# Neural-network predictions for possibly hypothetical materials (not calculations)

crystal & symmetry & case & method & ionization potential [eV] \\
\hline
Zn₅Se₄S (112̄3) surface & P3m1, No. 156 & - & ML-r2SCAN+rVV10 & 5.99 \\
GaZn₂Al₃La₄O₁₄ (011) surface & P2₁/c, No. 14 & - & ML-DFT-r2SCAN & 5.56 \\
TlLiSe₂ (110) surface & I4̄2d, No. 122 & - & ML-DFT-r2SCAN & 6.01 \\
Ni₂SbAsP₂O₁₂ (310) surface & C222₁, No. 20 & - & ML-r2SCAN+U & 7.27 \\
WSc₂O₆ (101) surface & P4₂/mnm, No. 136 & - & ML-DFT-r2SCAN & 7.23 \\
TiLi₂Ag₂O₄ (100) surface & P1̄, No. 2 & - & ML-DFT-r2SCAN & 5.29 \\
SrCl2 & P4/n & (211) surface & ML-DFT-r2SCAN & 7.20 \\
LiSi3N4 & Cmc21 & (110) surface & ML-DFT-r2SCAN & 5.06 \\